These calculated values have been blurred a little, so none is exact

approximate HSE06 run on 4H-SiC, nearest-neighbour configuration of a single S atom replacing C and substitutional P on the C site finished: (+1/0) level measured from the valence band maximum = 3.48 eV